Estimated by a model fitted to DFT

Pm-3m SrMg(111) on Fm-3m ErSb(100) by ML-estimated r2SCAN+rVV10 → work of separation per unit area 1.21 J/m2
Sn (110) (I4₁/amd) grown on LaOF (001) (P4/nmm) by ML-estimated r2SCAN+rVV10 (remark: this method failed a lab check: work of separation) → work of separation per unit area 0.6 J/m2
Au (100) (Fm3̄m) grown on CuI (100) (F4̄3m) by ML-estimated r2SCAN+rVV10 (remark: this method failed a lab check: work of separation) → work of separation per unit area 1.02 J/m2
Ta (100) (Im3̄m) grown on NaI (110) (Fm3̄m) by ML-estimated r2SCAN+rVV10 (remark: this method failed a lab check: work of separation) → work of separation per unit area 0.66 J/m2
TaNi₃ (100) (Pmmn) grown on Pb (110) (Fm3̄m) by ML-estimated r2SCAN+rVV10 → work of separation per unit area 2.28 J/m2
Al (111) (Fm3̄m) grown on NbTe₄ (110) (P4/mcc) by ML-estimated r2SCAN+rVV10 → work of separation per unit area 0.81 J/m2
C2/c Ba2ZnO3(010) on Cmcm BaPdS2(110) by ML-estimated r2SCAN+rVV10 → work of separation per unit area 0.61 J/m2
Fm-3m Co2FeGa(100) on P42/mnm TaO2(110) by ML-estimated r2SCAN+rVV10 → work of separation per unit area 2.08 J/m2
Al (110) (Fm3̄m) grown on SrPd₂ (100) (Fd3̄m) by ML-estimated r2SCAN+rVV10 → work of separation per unit area 2.94 J/m2
KInTe₂ (110) (I4/mcm) grown on CdCN₂ (112̄0) (R3̄m) by ML-estimated r2SCAN+rVV10 → work of separation per unit area 0.82 J/m2
GaPO₄ (101̄0) (P3₁21) grown on CdAs₂ (110) (I4₁22) by ML-estimated r2SCAN+rVV10 → work of separation per unit area 0.69 J/m2
Pbcn Mo2C(010) on P4/nmm LiOH(001) by ML-estimated r2SCAN+rVV10 (remark: this method failed a lab check: work of separation) → work of separation per unit area 0.97 J/m2
Ta₃Al₂C (100) (P4₁32) grown on ZrSiS (001) (P4/nmm) by ML-estimated r2SCAN+rVV10 → work of separation per unit area 1.86 J/m2
NbSi₂ (101̄0) (P6₂22) grown on ZrN (100) (Fm3̄m) by ML-estimated r2SCAN+rVV10 → work of separation per unit area 2.59 J/m2
Cu₂ZnGeS₄ (001) (I4̄2m) grown on BaSe (100) (Fm3̄m) by ML-estimated r2SCAN+rVV10 → work of separation per unit area 0.65 J/m2
NbP (001) (I4₁md) grown on MgCu₂ (100) (Fd3̄m) by ML-estimated r2SCAN+rVV10 → work of separation per unit area 3.33 J/m2
Ta₂C (101̄0) (P3̄m1) grown on Re (0001) (P6₃/mmc) by ML-estimated r2SCAN+rVV10 → work of separation per unit area 5.95 J/m2
I4/mcm Hf2Si(211) on I41md TaP(001) by ML-estimated r2SCAN+rVV10 → work of separation per unit area 4.27 J/m2
Bi (0001) on top of SrO (110) by ML-estimated r2SCAN+rVV10 (remark: this method failed a lab check: a work of adhesion's change between two substrates) → interface separation energy 0.62 J/m2
Sr (111) on top of ε-TaN-structured TaN (101̄1) by ML-estimated r2SCAN+rVV10 (remark: this method has passed no lab check, and failed one on pairs that react) → interface separation energy 1.98 J/m2
SrAg₅ (112̄1) (P6/mmm) grown on ThN (100) (Fm3̄m) by ML-estimated r2SCAN+rVV10 → work of separation per unit area 1.67 J/m2
Bi₂Ru₂O₇ (100) (Fd3̄m) grown on IrF₃ (101̄4) (R3̄c) by ML-estimated r2SCAN+rVV10 (remark: this method failed a lab check: work of separation) → work of separation per unit area 2.12 J/m2
TiW (100) (Fd3̄m) [bcc (100)] grown on AuZn (100) (Pm3̄m) by ML-estimated r2SCAN+rVV10 → work of separation per unit area 4.14 J/m2
P-3m1 Ti2O(10-10) on I-4 Ni3P(101) by ML-estimated r2SCAN+rVV10 → work of separation per unit area 4.85 J/m2